Estimated by a model fitted to DFT

surrogate r2SCAN+rVV10 run on MoC (10-10) deposited on PdS2 (001) (remark: this method failed a lab check: work of separation) finished: work of separation W_sep = 1.22 J/m2